Calculated results with some random noise added

## α-Al2O3 [R-3c], C on O's site
approximate HSE06 results
transition level above valence band (0/-1): 3.99 eV

## monoclinic HfO2 [P21/c], Nb on the Hf site next to a Sc_Hf substitution
approximate HSE06 results
E(+1/0) − E_VBM: 0.48 eV

## 4H-SiC, Mg in place of one Si atom next to an extra, interstitial O atom
approximate HSE06 results
transition level above valence band (-1/-2): 2.28 eV

## hexagonal La2O3 [P-3m1], N on O's site next to interstitial H
approximate HSE06 results
remark: the host may rearrange around N_O–H_i(+6); N_O–H_i(+6) may not be converged; N_O–H_i(+5) may not be converged
+6/+5 charge-state transition energy above the VBM: 0.81 eV

## α-quartz SiO2, S occupying one O site adjacent to the O interstitial
approximate HSE06 results
transition level for +1/0 relative to the VBM: 2.52 eV

## wurtzite GaN [P63mc], interstitial fluorine beside lithium substituting for gallium
approximate HSE06 results
remark: Li_Ga–F_i(0) can rearrange into a lower defect; Li_Ga–F_i can rearrange into a lower defect
energy of the 0/-1 transition above the valence band top: 1.61 eV

## monoclinic ZrO2 [P21/c], Cl_O-Mg_Zr complex
approximate HSE06 results
remark: the host may rearrange around Cl_O–Mg_Zr(+1)
E(+1/-1) − E_VBM: 0.98 eV